| crystal | space group | method | plasma frequency [eV] |
|---|---|---|---|
| La4In3Ga intermetallic | #123 | ML-r2SCAN meta-GGA | 3.12 |
| Nd2Zr3C4 (neodymium zirconium carbide) | #12 | ML-r2SCAN meta-GGA | 2.70 |
| BaY11Ga3Ir6 intermetallic | #36 | ML-r2SCAN meta-GGA | 1.79 |
| Sr6SnS4 | Cmcm | ML-r2SCAN+rVV10 | 0.92 |
| Ba3Sr3Mg2Ni14 intermetallic | #63 | ML-r2SCAN meta-GGA | 1.92 |
| Nb2Rh3Pd3 intermetallic | #47 | ML-r2SCAN meta-GGA | 3.89 |
| CrRh2Cu2 | C2/m | ML-r2SCAN meta-GGA | 3.03 |
| Mg4In5Si (magnesium indium silicide) | #115 | ML-r2SCAN meta-GGA | 7.26 |
| Sr2Ni3As (strontium nickel arsenide) | #194 | ML-r2SCAN meta-GGA | 2.83 |
| La5SnBi4 intermetallic | #87 | ML-r2SCAN meta-GGA | 2.41 |
| Pu4Cr4As3PSe4 | #215 | ML-r2SCAN meta-GGA | 1.17 |
| ThIn3Ge2 | C2/m | ML-r2SCAN meta-GGA | 3.16 |
| ScHfCo2Al4 intermetallic | #38 | ML-r2SCAN meta-GGA | 3.51 |
| La4Th4Bi3Sb3 (lanthanum thorium bismuth antimonide) | #156 | ML-r2SCAN+rVV10 | 2.66 |
| Y16InGe18S4 | #134 | ML-r2SCAN meta-GGA | 2.92 |
| Ca3Rh2Pt2Ge4 (calcium rhodium platinum germanide) | #71 | ML-r2SCAN meta-GGA | 3.38 |